Predictions of a model fitted to DFT for materials that may not exist (not first-principles results):

| Crystal | Symmetry | System | Method | E$_{vac}$ − E$_{VBM}$ [eV] |
|---|---|---|---|---|
| VSe(10$\bar{1}$2) surface | P6$_3$/mmc | from the bulk band edges | ML-HSE06 | 4.96 |